# Surrogate-model predictions for materials that may not exist (not calculations)

crystal; space group; system; method; remark; result
amorphous 41HfO2-28SiO2-21ZrO2-10CaO (mol%); -; -; ML-r2SCAN+rVV10; a learned potential made the glass; density 5.96 g/cm3
cubic O7P2Th (211) surface; -; from the bulk band edges; ML-DFT (r2SCAN); -; VBM depth below vacuum 8.31 eV
As2Mg5O10; P1; -; ML-r2SCAN+U+rVV10; -; bulk modulus K 87 GPa
C49 ZrSi2(010)/tetragonal Cu2HgGeS4(001) contact; -; -; ML-r2SCAN+rVV10 with HSE06 band edges; this method failed a lab check; electron injection barrier 0.32 eV